{"compound": "Nb3V7NiMo", "space_group": "Fm-3m, cubic", "system": "(310) slab", "method": "ML-r2SCAN", "surface energy [J m-2]": 2.83}
{"compound": "V2Fe4NiPt", "space_group": "F-43m", "method": "ML-r2SCAN", "G-modulus [GPa]": 76}
{"compound": "BaSF", "space_group": "C2/m", "method": "ML-r2SCAN", "orientation-averaged linear expansion coefficient α(300 K) [ppm/K]": 17.9}
{"compound": "K2Mo9N12", "space_group": "P-31m", "system": "(10-10) surface", "method": "ML-RPBE", "C adsorption energy (RPBE) [eV]": 2.30}
{"compound": "Yb6Cu16Al7", "space_group": "Fm-3m, cubic", "system": "neutral Yb vacancy (V_Yb), ytterbium-rich environment", "method": "ML-r2SCAN", "formation enthalpy [eV]": 2.49}
{"compound": "BaSn2O5", "space_group": "Pnma", "system": "(100) surface, from the bulk band edges", "method": "ML-r2SCAN", "IP [eV]": 5.17}
{"compound": "amorphous Te63Nb30Ta7 oxide", "method": "ML-r2SCAN", "remark": "a learned potential made the glass", "zero-frequency dielectric constant": 25.5}
{"compound": "Sr2CaCuGe6", "space_group": "Pmmm", "method": "ML-r2SCAN", "plasma frequency ωp [eV]": 3.86}
{"compound": "In0.0625Ga0.9375Sb/GaSb on InAs(001)", "method": "ML-HSE06 with spin–orbit coupling", "remark": "this method failed a lab check", "conduction band offset of GaSb with respect to In0.0625Ga0.9375Sb [eV]": 0.07}
{"compound": "Te15SeO48", "space_group": "R-3, rhombohedral", "method": "ML-r2SCAN", "ε_elec from r2SCAN": 4.60}
{"compound": "RhSbS", "space_group": "Pmn2_1, orthorhombic", "system": "(230) slab, from the bulk band edges", "method": "ML-r2SCAN+rVV10", "IP [eV]": 5.10}
{"compound": "Ti (0001) [P6_3/mmc] on top of AlP (110) [F-43m]", "method": "ML-r2SCAN+rVV10 with HSE06 band edges", "remark": "this method failed a lab check", "n-type SBH [eV]": 0.50}